Estimated by a model fitted to DFT

4H-silicon carbide, Zn$_{C}$–Ge$_{Si}$ center | ML-DFT-HSE06 | binding energy E$_{b}$ (> 0 is attractive) for Fermi energy at mid-gap: 0.12 eV
ferroelectric orthorhombic hafnia, Si$_{O}$–Si$_{Hf}$ center | estimated DFT-HSE06 | binding energy E$_{b}$ (> 0 is attractive) for Fermi level at the host's own trapped hole's level: 1.92 eV